Surrogate-model predictions

Compound, Case, Method, Charge-conserving binding energy for N_C(+1) + Te_C(0) → N_C–Te_C(+1) [eV]
4H-SiC, N on C's site next to Te on C's site, ML-HSE06, 0.39